Rough figures, taken from calculations and perturbed at random

Q: What does approximate hybrid DFT (HSE06) give for the (Ga_Zr + N_O) complex in monoclinic ZrO2 in P2_1/c?
A: The (+2/-2) CTL above the VBM is 2.63 eV.